Neural-network predictions for materials that may not exist

ML-r2SCAN run on Y2O2(CN2) (P-3m1, no. 164), T = 300 K finished: lattice thermal conductivity without isotope scattering = 10.1 W/(m K)
an ML model of the study of adsorption in HSE06 (starting from r²SCAN's structures) run on Ni3Sn8 (R-3), (10-10) surface finished: ΔE_H* (HSE06) = 0.08 eV
ML-r²SCAN+rVV10 run on AgTlSr2Br6 (R3) finished: hole effective mass mp* = 3.2 m0
ML-r2SCAN run on Sn5RhCu4 (P4/mmm, no. 123) finished: E_f = 0.01 eV/atom
ML-r2SCAN run on BaPt (Cmcm, no. 63) finished: free-carrier plasma frequency = 1.07 eV
ML-HSE06 run on MgCr2O2(AsO4)2 (P21/c), (22-1) surface, from the bulk band edges finished: valence band maximum below the vacuum level = 8.04 eV
ML-r2SCAN run on a-Nb45Fe40B15 (remark: a learned potential made the glass) finished: formation energy relative to the pure elements = 0.04 eV/atom
ML-r²SCAN+rVV10 with HSE06 band edges run on Bi4In2S9 (P-3c1), Sn on Bi's site (remark: further charges may be stable) finished: (0/-) thermodynamic transition level above the valence band edge = 0.65 eV
ML-r²SCAN on a learned potential's paths run on Sr3Te (Pm-3n, no. 223), V_Sr migration, path: the easiest finished: E_mig = 0.46 eV
ML-r2SCAN run on Y2CuAl2 (C2/m), (20-1) surface finished: γ_surf = 1.00 J m-2
ML-HSE06 run on PbZr7O16 (P1) finished: predicted bandgap = 3.81 eV
ML-r²SCAN+rVV10 run on non-crystalline Si0.73Ba0.15B0.12O0.63N0.77 (remark: a learned potential made the glass) finished: formation energy relative to the pure elements = -1.90 eV/atom
ML-r2SCAN run on CoTeSe2 (P6_3/mcm, no. 193) finished: free-carrier plasma frequency = 4.12 eV
ML-r²SCAN with hybrid band edges run on Nd0.7Ti0.3O1.65 deposited on SiGe (remark: a learned potential made the glass; this method failed a lab check; 4f levels left out) finished: conduction band offset (insulator relative to the semiconductor) = 1.94 eV
ML-r2SCAN run on Ir2Si3S3 (R-3, no. 148), V_Ir (q = 0), Ir-rich finished: defect formation enthalpy ΔHf = 4.51 eV
ML-r2SCAN run on Na8Ta9Ti8As2N24 (P-31m, no. 162) finished: shear modulus = 102 GPa
ML-r²SCAN+rVV10 run on non-crystalline HfO2-Sc2O3 (molar ratio 87:13) (remark: a learned potential made the glass) finished: mass density ρm = 8.41 g/cc
ML-r2SCAN run on Zr4ScAl2ZnIn2 (P4mm, no. 99) finished: predicted bandgap = 0.00 eV
ML-r²SCAN+U run on Ba3PbRuO6 (R-3c, no. 167) finished: hole effective mass mp* = 4.3 m0
ML-r²SCAN+rVV10 run on bcc Mo (111)/hexagonal Cr2AlC (0001) junction (remark: this method failed a lab check) finished: work of separation (WoS) = 4.63 J m-2
ML-r²SCAN+rVV10 run on cubic Ca (110)/cubic BaS (100) junction, lattice match 2 (remark: this method failed a lab check) finished: work of separation (WoS) = 0.55 J m-2
ML-DD-RSH-CAM with spin-orbit coupling run on Be4B6O13 (I-43m, no. 217) finished: predicted bandgap = 10.98 eV
an ML model of the study of adsorption in HSE06 (starting from r²SCAN's structures) run on MgNi2Cu (Pmmn, no. 59), (001) surface plane finished: ΔE_N* (HSE06) = -0.12 eV
ML-r2SCAN run on CRu3 (P6_3/mmc, no. 194), (0001) surface plane finished: vacuum work function = 5.19 eV